formula, space group, method, hole mass (along c) [m_e]
MnNaI2, "R-3m, #166", ML-r2SCAN+rVV10, 2.87